Estimates, from a fitted model

# ML-estimated refractive index; ML-estimated bandgap [eV]
Br5 C1 La3 (space group P-1), 2.35 1.01
O12 Sb5 Tb3, 2.10 3.15
As6 Hg2 Mo1 O28 Zn9, 1.86 3.36
Ga5 La3 O12, 1.94 4.25
KB0.92Au0.08O2, 1.53 3.37
K2SnSeI6Cl4, 2.20 1.68
NaSmNbAgO5, 2.13 3.08
Ca0.76Nd1.24CoS4, 2.83 1.17
Zn0.1Ca0.9CoAsHO5 (space group P212121), 1.79 3.25
RbTi3InO8, 2.10 3.29
Ir2 Li2 N4 O7, 2.14 1.43
F1 I1 Na6 O8 S2, 1.50 5.81
Co5 F24 Rb6 Ti2, 1.49 3.42
Br4 Ni1 Rb2, 1.69 2.32
Mn0.98Zn0.01Pt0.97Sc0.028Cr0.012B2O6, 2.12 2.19
Be1 F2 H12 O6 (space group C2/m), 1.41 7.80